Surrogate-model predictions

α-quartz silica in P3221, No. 154, F_O-Re_Si complex | ML-estimated HSE06 | Eb (energy cost of separating the pair) for neutral pair from neutral constituents: 2.33 eV
m-zirconia, Ba_Zr-N_O complex | ML-HSE06 | Eb (energy cost of separating the pair) for Ba_Zr^{0} + N_O^{5+} ⇌ (Ba_Zr–N_O)^{5+}: 1.69 eV
IGZO (InGaZnO4) in P2/m, No. 10, Ga_Zn-Mn_i complex, an ordered alloy | ML-estimated HSE06 | Eb (energy cost of separating the pair) for Ga_Zn^{+} + Mn_i^{2+} ⇌ (Ga_Zn–Mn_i)^{3+}: -0.98 eV
silicon (Si), Ag_Si-Pt_Si complex | ML-estimated HSE06 | Eb (energy cost of separating the pair) for Ag_Si^{-} + Pt_Si^{0} ⇌ (Ag_Si–Pt_Si)^{-}: 1.72 eV
theta-alumina in C2/m, No. 12, Ba_Al-Al_i complex | estimated HSE06 | Eb (energy cost of separating the pair) for Ba_Al^{-} + Al_i^{3+} ⇌ (Ba_Al–Al_i)^{2+}: 2.67 eV
magnesium oxide (MgO), C_O-N_O complex | estimated HSE06 | Eb (energy cost of separating the pair) for C_O^{0} + N_O^{-} ⇌ (C_O–N_O)^{-}: 0.79 eV
2H-WSe2 in P63/mmc, La on W's site next to Mo on W's site | surrogate HSE06 | Eb (energy cost of separating the pair) for neutral pair from neutral constituents: 0.04 eV
zirconium silicate (ZrSiO4) in I41/amd, No. 141, W_Zr-Co_i complex | ML-HSE06 | Eb (energy cost of separating the pair) for W_Zr^{-} + Co_i^{0} ⇌ (W_Zr–Co_i)^{-}: 1.51 eV
HfO2 in Pca21, Mn on Hf's site next to Re on Hf's site | estimated HSE06 | Eb (energy cost of separating the pair) for neutral pair from neutral constituents: 2.25 eV
4H-silicon carbide, As_C-Vac_Si complex | ML-estimated HSE06 | Eb (energy cost of separating the pair) for As_C^{+} + Vac_Si^{-} ⇌ (As_C–Vac_Si)^{0}: 3 eV
2H-molybdenum disulfide in P63/mmc, No. 194, Ba_Mo-Cr_i complex | surrogate HSE06 | Eb (energy cost of separating the pair) for EF = Ev + Eg/2: 1.9 eV
β-Ga2O3 in C2/m, Si on Ga's site next to interstitial Li | estimated HSE06 | Eb (energy cost of separating the pair) for neutral pair from neutral constituents: -0.36 eV
indium phosphide (InP), La_In-Vac_P complex | estimated HSE06 | Eb (energy cost of separating the pair) for La_In^{0} + Vac_P^{+} ⇌ (La_In–Vac_P)^{+}: 0.5 eV
cubic BAs in F-43m, Mo on B's site next to interstitial N | ML-estimated HSE06 | Eb (energy cost of separating the pair) for neutral pair from neutral constituents: 1.72 eV
germanium (Ge), Zr_Ge-H_i complex | estimated HSE06 | Eb (energy cost of separating the pair) for Zr_Ge^{0} + H_i^{-} ⇌ (Zr_Ge–H_i)^{-}: 0.54 eV
hexagonal lanthanum oxide, Mo_La-Zr_La complex | ML-HSE06 | Eb (energy cost of separating the pair) for Mo_La^{2-} + Zr_La^{0} ⇌ (Mo_La–Zr_La)^{2-}: 0.66 eV
aluminum nitride (AlN), B_Al-Co_i complex | estimated HSE06 | Eb (energy cost of separating the pair) for neutral pair from neutral constituents: 0.98 eV
gallium phosphide (GaP), Al_Ga-Zn_Ga complex | ML-HSE06 | Eb (energy cost of separating the pair) for Al_Ga^{0} + Zn_Ga^{-} ⇌ (Al_Ga–Zn_Ga)^{-}: 0.01 eV
alpha-calcium fluoride, Y_Ca-Vac_Ca complex | ML-estimated HSE06 | Eb (energy cost of separating the pair) for Y_Ca^{+} + Vac_Ca^{0} ⇌ (Y_Ca–Vac_Ca)^{+}: 0.3 eV
gallium nitride (GaN), Na_Ga-Sn_Ga complex | surrogate HSE06 | Eb (energy cost of separating the pair) for neutral pair from neutral constituents: 3.2 eV
cuprite (cuprous oxide), Cl_O-N_O complex | surrogate HSE06 | Eb (energy cost of separating the pair) for p-type limit, EF = Ev: 0.08 eV
zinc selenide (ZnSe), Al_Zn-As_Zn complex | ML-HSE06 | Eb (energy cost of separating the pair) for Al_Zn^{+} + As_Zn^{0} ⇌ (Al_Zn–As_Zn)^{+}: 0.19 eV
HfZrO4 in Pc, Al on Hf's site next to a vacancy of Zr, an ordered alloy | ML-predicted HSE06 | Eb (energy cost of separating the pair) for Al_Hf^{-} + Vac_Zr^{4-} ⇌ (Al_Hf–Vac_Zr)^{5-}: -0.04 eV
zinc blende SiGe, C_Si-N_Si complex, an ordered alloy | ML-estimated HSE06 | Eb (energy cost of separating the pair) for C_Si^{0} + N_Si^{+} ⇌ (C_Si–N_Si)^{+}: 0.04 eV